Estimates from a network trained on simulations for materials that may not exist (not simulated directly).

ML-r2SCAN run on Ag2As3S3O3 (Cmc21), (110) surface finished: work function = 5.39 eV
ML-r2SCAN run on InNi3Pd2 (10-14) (P-3m1, No. 164) finished: work function = 4.62 eV
ML-r2SCAN run on C6ReSr2 (201) (Pbam, No. 55) finished: work function = 2.66 eV
ML-r²SCAN+rVV10 run on Ta3NiV2 (P-3m1), (01-14) surface finished: work function = 4.57 eV